Surrogate-model predictions

- cubic Pt (111) with a cubic LaMg₂ (111) overlayer: surrogate r2SCAN+rVV10 work of separation W_sep 4.3 J/m²
- hexagonal FeSn (0001) with a cubic YIr₂ (111) overlayer: surrogate r2SCAN+rVV10 work of separation W_sep 4 J/m²
- Cu₃Au (111)/B-terminated aluminium diboride-type MgB₂ (0001) interface: surrogate r2SCAN+rVV10 (remark: this method has passed no lab check, and failed one on pairs that react) work of separation W_sep 3.6 J/m²
- tetragonal FePt (101) with an orthorhombic BiTi₈O₇ (010) overlayer: surrogate r2SCAN+rVV10 work of separation W_sep 2.9 J/m²
- Sr(111) on SrO(001) (rock salt structure): surrogate r2SCAN+rVV10 (remark: this method failed a lab check: a work of adhesion's change between two substrates) work of separation W_sep 0.6 J/m²
- cubic Mo₃Si (100) with a tetragonal Nb₅Se₄ (110) overlayer: surrogate r2SCAN+rVV10 work of separation W_sep 2.2 J/m²
- SiO₂ (001) (P4₁2₁2) with a rhombohedral NaScO₂ (101̄4) overlayer: surrogate r2SCAN+rVV10 work of separation W_sep 1.6 J/m²
- rhombohedral LiPb (011̄2) with a tetragonal Nb₅Te₄ (110) overlayer: surrogate r2SCAN+rVV10 work of separation W_sep 0.6 J/m²
- hexagonal Be (101̄0) with a cubic Cu (111) overlayer: surrogate r2SCAN+rVV10 work of separation W_sep 3.5 J/m²
- orthorhombic LaRh (111) with an orthorhombic Cu₂SnTe₃ (010) overlayer: surrogate r2SCAN+rVV10 work of separation W_sep 1.8 J/m²
- cubic Ti₃AlC (111) with an orthorhombic Pd₂B (101) overlayer: surrogate r2SCAN+rVV10 work of separation W_sep 4.3 J/m²
- orthorhombic CuTe (001) with a hexagonal TaSi₂ (101̄0) overlayer: surrogate r2SCAN+rVV10 work of separation W_sep 1.2 J/m²